Machine-learning estimates, not calculations

* garnet Y3Al5O12, interstitially diffusing Pd, q = +2: ML-estimated r2SCAN migration barrier 0.94 eV
* ZnSe, Au in interstitial configuration, q = +1, zinc-blende: ML-predicted r2SCAN energy barrier for diffusion (excluding formation) 0.45 eV
* Al2O3 in R-3c, Sb migration by the interstitial mechanism, corundum, charge 0: surrogate r2SCAN long-range migration barrier 1.6 eV
* 4H-SiC, Nb interstitial with charge 0: estimated HSE06 migration enthalpy 2.17 eV